# Properties predicted by machine learning (not simulated directly)

ML-r²SCAN predicts that amorphous Si58Mg33Ti9 oxide (remark: a learned potential made the glass) has a predicted band gap E_g including band-tail states of 3.20 eV.